ML estimates for real and hypothetical materials

ML-r²SCAN gives C10H13BrO4S (Pc) a hole mass of 9 m_e. ML-r2SCAN+rVV10 predicts that the point defect Vac_Ce^0 in CsCeScS5 (Cmcm) (cerium-rich environment) has a defect formation energy of 8.3 eV. ML-r²SCAN predicts that ZrCo12 (I4/mmm) has a plasma frequency of 4.0 eV. ML-r²SCAN gives Be2NiAg (Fm-3m) a bulk modulus of 153 GPa. ML-r²SCAN gives the crystalline WYN2/Al2O3 interface, with 2 interfacial O atoms per nm² (remark: a learned potential made the glass; this method failed a lab check) an effective work function of 3.6 eV. ML-r2SCAN with HSE06 band edges predicts that the point defect Be_Li in LiBeN (P2_1/c) (under the most favorable growth conditions for the defect) (remark: further charges may be stable) has a formation energy with Fermi level in mid gap of 0.2 eV. ML-r²SCAN gives Y2TaC2 (C2/c) an estimated band gap of 0.0 eV. ML-r2SCAN on a learned potential's paths predicts that samarium vacancy migration in Sm3VO7 (C2/m) (ion charge: 3, path: the easiest) has a migration barrier of 1.9 eV. ML-r²SCAN predicts that the (010) surface of Ni4Zn2N (Cmmm) has a surface energy of 1.3 J/m2. ML-r2SCAN, quasi-harmonic to first order gives TcAlGe (Fmmm) a mean linear thermal expansion at 300 K by r2SCAN of 9 10⁻⁶/K. ML-r²SCAN gives Be6Hg3Te4Se5 (P-43m) a shear modulus of 31 GPa. ML-r2SCAN+U gives the point defect Vac_O^0 in CaGeO3 (Pm-3m) (oxygen-rich environment) a defect formation energy of 4.2 eV.